Throughout this document, values are a machine-learned model's estimates of what the named functional would produce, not calculations or measurements. Some random noise has been added.

The surrogate r2SCAN functional places the work of separation (relaxed separated slabs minus the joined interface, per unit area, with the impurity on its preferred side) for a film of NiAl (110) on rock salt-type TiC (110) with 11.4 atoms of N per square nanometre at the interface (remark: not checked against measurements) at 2.2 J m⁻².
Question: For a film of Nb (110) on anti-CdI2-type Ta2C (01-11) with Mn at 0.67 monolayer coverage at the interface (remark: not checked against measurements), what is the relaxed film-substrate work of separation in surrogate r2SCAN? Answer: 4.62 J m⁻².
Going by surrogate r²SCAN+rVV10, the relaxed work of separation (impurity left on the energetically preferred surface) for a film of Pt (111) on rhenium trioxide-type ReO3 (110) with C at a dose of 6.3e14 cm^-2 at the interface (remark: this method has passed no lab check, and failed one on pairs that react) should be about 0.6 J m⁻².
For reference, the surrogate r2SCAN interfacial dopant segregation energy for Be substituting for Si at an interface site in the Tl (hcp)/SiGe (110) stack (remark: an idealized interface) is -0.7 eV.
We consider the H interstitial at the Ge (110) face beneath a layer of Yb (remark: an idealized interface), for which the surrogate r2SCAN segregation energy (negative when the best interface site is more stable than a site inside the semiconductor) is -1.09 eV.
